Surrogate-model predictions for possibly hypothetical materials

Lu2SeS2 (R-3m, no. 166), neutral vacant Se site, Se-rich by ML-DFT (r2SCAN) -> energy of formation 4.96 eV
AcYGaAsS2 (P-6m2), neutral Ac vacancy, Ac-rich by ML-DFT (r2SCAN) -> energy of formation 5.22 eV
Ca2Al2GeO7 (P-421m, no. 113), neutral vacant Ge site, Ge-rich by ML-DFT (r2SCAN) -> energy of formation 9.75 eV
C15H20N2O (Cc, no. 9), neutral vacant H site, H-rich by ML-DFT (r2SCAN) -> energy of formation 1.56 eV
Hf3Sn5O16 (Pc, no. 7), neutral vacant Hf site, Hf-rich by ML-DFT (r2SCAN) -> energy of formation 16.49 eV
AgSnTeSe4 (Imma, no. 74), neutral vacant Sn site, Sn-rich by ML-r²SCAN+rVV10 -> energy of formation 1.51 eV
Nb6Mn7 (R-3m, no. 166), neutral vacant Mn site, Mn-rich by ML-DFT (r2SCAN) -> energy of formation 2.31 eV
TaTe4 (P4/ncc, no. 130), neutral vacant Te site, Te-rich by ML-r²SCAN+rVV10 -> energy of formation 1.12 eV
LuZnGaO4 (R3m, no. 160), neutral vacant Lu site, Lu-rich by ML-DFT (r2SCAN) -> energy of formation 13.98 eV
LaSc7GeIr6 (P63/m), neutral La vacancy, La-rich by ML-DFT (r2SCAN) -> energy of formation 2.71 eV
lithium niobate-type MgGeO3, neutral vacant Mg site, Mg-rich by ML-DFT (r2SCAN) -> energy of formation 9.51 eV
CuZr2O5 (Cmmm, no. 65), neutral vacant O site, O-rich by ML-DFT (r2SCAN) -> energy of formation 3.21 eV
TiGe2O6 (F-43m, no. 216), neutral vacant O site, O-rich by ML-DFT (r2SCAN) -> energy of formation 3.88 eV
ThSn2N (P4/nmm), neutral N vacancy, N-rich by ML-r²SCAN+rVV10 -> energy of formation 3.29 eV
ordered Ba0.5Sr0.5Mg3 (Pmmn, no. 59), neutral vacant Mg site, Mg-rich by ML-DFT (r2SCAN) -> energy of formation 0.73 eV
Cr4MnN2 (Cmcm, no. 63), neutral vacant N site, N-rich by ML-DFT (r2SCAN) -> energy of formation 2.22 eV
AgHgAs (C2/m), neutral Ag vacancy, Ag-rich by ML-DFT (r2SCAN) -> energy of formation 0.52 eV
ZnZrN2 (I41/amd, no. 141), neutral vacant Zr site, Zr-rich by ML-DFT (r2SCAN) -> energy of formation 9.68 eV
Na2Ba3HgAs2S2 (P-3m1, no. 164), neutral vacant S site, S-rich by ML-DFT (r2SCAN) -> energy of formation 4.96 eV
ZrPt3P4 (I4/mmm, no. 139), neutral vacant P site, P-rich by ML-DFT (r2SCAN) -> energy of formation 0.80 eV
YCoC2 (Amm2, no. 38), neutral vacant C site, C-rich by ML-DFT (r2SCAN) -> energy of formation 1.63 eV
Ti4MnIr5 (Pmmm, no. 47), neutral vacant Ti site, Ti-rich by ML-DFT (r2SCAN) -> energy of formation 2.39 eV
Ga2Se3 (Cc), neutral Se vacancy, Se-rich by ML-r²SCAN+rVV10 -> energy of formation 1.73 eV
ZnGaAlO4 (Cmcm, no. 63), neutral vacant O site, O-rich by ML-DFT (r2SCAN) -> energy of formation 5.04 eV